Values estimated by a neural network for possibly hypothetical materials (not simulated directly)

At the ML-r²SCAN level, O8RhSr4Ta (space group Cmmm, #65) shows a density ρ of 6.45 g/cm^3.